Estimates for ideal, clean interfaces

tetragonal FeNi(101)/cubic GaN(110) by ML-r2SCAN+rVV10 (remark: this method failed a lab check: work of separation) => ideal work of separation (W_sep) 2.81 J m-2
hexagonal Mo₂GaC(0001)/CsCl-type ErMg(111) by ML-r2SCAN+rVV10 => ideal work of separation (W_sep) 3.74 J m-2
A15 Cr₃Si(111)/hexagonal Ti₂InN(0001) by ML-r2SCAN+rVV10 => ideal work of separation (W_sep) 5.32 J m-2
hexagonal SrCuAs(0001)/cubic SrF₂(111) by ML-r2SCAN+rVV10 => ideal work of separation (W_sep) 0.54 J m-2
tetragonal Ir₃Si(101)/trigonal CaSb₂O₆(11-20) by ML-r2SCAN+rVV10 (remark: this method failed a lab check: work of separation) => ideal work of separation (W_sep) 2.22 J m-2
hexagonal Tb(0001)/t-ZrO₂(001) by ML-r2SCAN+rVV10 (remark: this method failed a lab check: work of separation) => ideal work of separation (W_sep) 2.2 J m-2
SnO(001)/CoAl(110) interface by ML-r2SCAN+rVV10 (remark: this method failed a lab check: a work of adhesion's change between two substrates) => separation work 1.41 J m-2
Pnma SrTa2O6(001) on F-43m GaAs(110) by ML-r2SCAN+rVV10 => ideal work of separation (W_sep) 0.56 J m-2
orthorhombic Ti₉Se₂(010)/wurtz-stannite AgCd₂GaS₄(100) by ML-r2SCAN+rVV10 (remark: this method failed a lab check: work of separation) => ideal work of separation (W_sep) 1.75 J m-2
cubic ZnS(111)B/cubic AlP(111)B by ML-r2SCAN+rVV10 => ideal work of separation (W_sep) 0.52 J m-2
tetragonal Nb₅Si₃(100)/tetragonal Zr₂Ni(101) by ML-r2SCAN+rVV10 => ideal work of separation (W_sep) 3.85 J m-2
tetragonal NbPd₃(101)/cubic YZn(100) by ML-r2SCAN+rVV10 => ideal work of separation (W_sep) 3.71 J m-2
orthorhombic PtSi(101)/cementite-type Cr₃C(010) by ML-r2SCAN+rVV10 => ideal work of separation (W_sep) 4.83 J m-2
α-Ga(111)/hexagonal Hf(0001) by ML-r2SCAN+rVV10 => ideal work of separation (W_sep) 3.29 J m-2
P6/mmm MgB2(0001) on P63/mmc NbSe2(0001) by ML-r2SCAN+rVV10 => ideal work of separation (W_sep) 1.61 J m-2
Fm-3m LaH2(110) on Pm-3m ScRh3(111) by ML-r2SCAN+rVV10 => ideal work of separation (W_sep) 2.14 J m-2
hexagonal MoN(10-10)/rhombohedral BaTiO₃(11-20) by ML-r2SCAN+rVV10 (remark: this method failed a lab check: work of separation) => ideal work of separation (W_sep) 2.07 J m-2
P-3m1 Sm2O2Se(01-11) on R-3m RbLuSe2(10-11) by ML-r2SCAN+rVV10 => ideal work of separation (W_sep) 0.56 J m-2
tetragonal zirconia-structured ZrO₂(101)/Au(111) interface by ML-r2SCAN+rVV10 (remark: this method failed a lab check: a work of adhesion's change between two substrates) => separation work 0.65 J m-2
Au(001) on Sn-ended CaSnO3(010) (orthorhombic perovskite structure) by ML-r2SCAN+rVV10 (remark: this method failed a lab check: a work of adhesion's change between two substrates) => separation work 1.17 J m-2
hexagonal NbN(10-10)/hexagonal HfB₂(10-11) by ML-r2SCAN+rVV10 => ideal work of separation (W_sep) 3.02 J m-2
hexagonal Nd(0001)/orthorhombic NiSi(001) by ML-r2SCAN+rVV10 => ideal work of separation (W_sep) 3.2 J m-2
orthorhombic Rh₂S₃(100)/cubic FeSi(100) by ML-r2SCAN+rVV10 => ideal work of separation (W_sep) 2.52 J m-2
orthorhombic Ir₂Si(010)/body-centered cubic K(110) by ML-r2SCAN+rVV10 => ideal work of separation (W_sep) 1.4 J m-2
cubic Mo₃Ge(111)/fcc Cu(110) by ML-r2SCAN+rVV10 => ideal work of separation (W_sep) 4.05 J m-2
hexagonal Ti₂InN(0001)/grossite CaAl₄O₇(100) by ML-r2SCAN+rVV10 (remark: this method failed a lab check: work of separation) => ideal work of separation (W_sep) 2.26 J m-2
F-43m BeTe(110) on Pm-3m TlBr(110) by ML-r2SCAN+rVV10 => ideal work of separation (W_sep) 0.51 J m-2
orthorhombic YGe₃(010)/rhombohedral Ni₃S₂(10-11) by ML-r2SCAN+rVV10 => ideal work of separation (W_sep) 2.51 J m-2
hexagonal NbN(10-12)/tetragonal FePt(001) by ML-r2SCAN+rVV10 => ideal work of separation (W_sep) 3.98 J m-2
C2/m Pt3Si(10-1) on Pm-3m PrMg(110) by ML-r2SCAN+rVV10 => ideal work of separation (W_sep) 3.56 J m-2
α-cristobalite-structured SiO₂(001)/Sn(100) interface by ML-r2SCAN+rVV10 (remark: this method failed a lab check: a work of adhesion's change between two substrates) => separation work 1.15 J m-2
L12 VRh₃(110)/tetragonal Nb₅Ge₃(211) by ML-r2SCAN+rVV10 => ideal work of separation (W_sep) 4.4 J m-2